Formula, Space group, Functional, mh* [m_e]
trigonal ZrZnSe3, P-3m1, ML-DFT-r2SCAN, 0.52
trigonal RhSr2NaH6, P-3m1, ML-DFT-r2SCAN, 2.02
Ra2HfSe5, C2221, ML-r2SCAN+rVV10, 0.74
triclinic C20H17F5N2S2, P1, ML-r2SCAN+rVV10, 12.4